Machine-learning estimates, not calculations

| crystal | method | remark | work of separation [J/m²] |
|---|---|---|---|
| I4/mmm In(101) on P63/mmc Zr(10-10) | ML-estimated r2SCAN+rVV10 | - | 2.5 |
| TmIn3 (100) (Pm-3m)/tetrapalladium sulfide (001) (P-421c) interface | ML-estimated r2SCAN+rVV10 | - | 3.5 |
| yttrium disilicide (001) (I41/amd)/Bi2TeO6 (110) (Cmce) interface | ML-estimated r2SCAN+rVV10 | this method failed a lab check: work of separation | 2.7 |
| lanthanum hexaboride (111) (calcium hexaboride type)/molybdenum (110) interface | ML-estimated r2SCAN+rVV10 | this method has passed no lab check, and failed one on pairs that react | 3.3 |
| P-3m1 Ta2C(01-11) on Cmcm ScSi(001) | ML-estimated r2SCAN+rVV10 | - | 2.6 |
| P-3m1 SrMg2Sb2(0001) on P-3m1 CaO2H2(0001) | ML-estimated r2SCAN+rVV10 | - | 0.6 |
| lithium telluride (110) (Fm-3m)/zirconium molybdate (001) (C2/c) interface | ML-estimated r2SCAN+rVV10 | - | 0.7 |
| cadmium selenide (111)A (F-43m)/magnesium germanide (111) (Fm-3m) interface | ML-estimated r2SCAN+rVV10 | - | 1.1 |
| barium hexafluorogermanate (10-10) (R-3m)/zirconia (001) (P42/nmc) interface | ML-estimated r2SCAN+rVV10 | - | 0.4 |
| V2GaC (10-10) (P63/mmc)/HfRu (110) (Pm-3m) interface | ML-estimated r2SCAN+rVV10 | - | 2.6 |
| titanium monoxide (001) (C2/m)/tellurium (10-10) (P3121) interface | ML-estimated r2SCAN+rVV10 | this method failed a lab check: work of separation | 2 |
| P6/mmm YCu5(11-21) on Pmmm KAuO2(001) | ML-estimated r2SCAN+rVV10 | this method failed a lab check: work of separation | 0.3 |
| TiRu (110) (Pm-3m)/PaIr3 (100) (Pm-3m) interface | ML-estimated r2SCAN+rVV10 | - | 5.3 |
| scandium trialuminide (100) (Pm-3m)/Ca4Bi2O (001) (I4/mmm) interface | ML-estimated r2SCAN+rVV10 | this method failed a lab check: work of separation | 0.9 |
| hafnium carbide (100) (Fm-3m)/InGaSb2 (100) (P-4m2) [zincblende (110)] interface | ML-estimated r2SCAN+rVV10 | this method failed a lab check: work of separation | 1 |
| hafnium disilicide (010) (Cmcm)/zinc thiogallate (100) (I-4) interface | ML-estimated r2SCAN+rVV10 | this method failed a lab check: work of separation | 1.7 |